Estimated by a model fitted to DFT

| Compound | Method | Remark | Work of separation (WoS) [J/m2] |
|---|---|---|---|
| trigonal CaCd2As2(0001)/hexagonal K3P(0001) | ML-predicted r2SCAN+rVV10 | - | 0.77 |
| tetragonal CuAl2(110)/hexagonal WS2(0001) | ML-predicted r2SCAN+rVV10 | this method failed a lab check: work of separation | 0.5 |
| I41md TaAs(103) on P4/nmm InBi(001) | ML-predicted r2SCAN+rVV10 | - | 0.66 |
| cubic ZrMo2(110)/orthorhombic SrRuO3(010) | ML-predicted r2SCAN+rVV10 | - | 4.94 |
| Pbam PbZrO3(001) on P4/nmm NdOBr(001) | ML-predicted r2SCAN+rVV10 | - | 0.48 |
| Fm-3m Pd(100) on Cmcm Y3Ge4(001) | ML-predicted r2SCAN+rVV10 | - | 3.71 |
| monoclinic Pt3Si(11-1)/bcc Nb(100) | ML-predicted r2SCAN+rVV10 | - | 4.71 |
| β-BaCu4S3(010)/tetragonal AgAlS2(110) | ML-predicted r2SCAN+rVV10 | - | 0.49 |
| P4/mmm TiAl(110) on P63/mmc PtSn(10-11) | ML-predicted r2SCAN+rVV10 | - | 3.08 |
| cubic ZnGa2O4(100)/tetragonal PrSF(001) | ML-predicted r2SCAN+rVV10 | - | 1.74 |
| P63/mmc Co(10-10) on Fd-3m Si(100) | ML-predicted r2SCAN+rVV10 | this method failed a lab check: work of separation | 3.7 |
| hexagonal MoN(10-10)/tetragonal ZrSiS(001) | ML-predicted r2SCAN+rVV10 | - | 0.98 |
| C15 HfMo2(110)/cubic Xe(111) | ML-predicted r2SCAN+rVV10 | this method failed a lab check: work of separation | 0.36 |
| cubic TaC(100)/fcc Pb(100) | ML-predicted r2SCAN+rVV10 | - | 1.03 |
| tetragonal TiSb2(101)/A15 Nb3Au(110) | ML-predicted r2SCAN+rVV10 | - | 3.1 |
| body-centered tetragonal In(001)/monoclinic Nb2Se3(10-1) | ML-predicted r2SCAN+rVV10 | - | 0.69 |
| monoclinic TiO(201)/cubic GaAs(110) | ML-predicted r2SCAN+rVV10 | this method failed a lab check: work of separation | 1.61 |
| P21/m MoTe2(001) on P2/c ZnWO4(010) | ML-predicted r2SCAN+rVV10 | this method failed a lab check: work of separation | 0.3 |
| orthorhombic SrSi6N8(110)/emplectite BiCuS2(001) | ML-predicted r2SCAN+rVV10 | - | 1.38 |
| Fm-3m Au(111) on Pnma ZrGe(010) | ML-predicted r2SCAN+rVV10 | - | 2.64 |
| zinc-blende BeTe(111)B/rhombohedral TlBiS2(0001) | ML-predicted r2SCAN+rVV10 | - | 0.41 |
| antiperovskite Ti3AlN(110)/monoclinic ZrS3(001) | ML-predicted r2SCAN+rVV10 | this method failed a lab check: work of separation | 3.99 |
| Pnma Co2Si(001) on Fm-3m KF(100) | ML-predicted r2SCAN+rVV10 | this method failed a lab check: work of separation | 0.49 |
| orthorhombic Cr3C2(001)/anti-ThCr2Si2-type Gd2BiO2(001) | ML-predicted r2SCAN+rVV10 | - | 3.14 |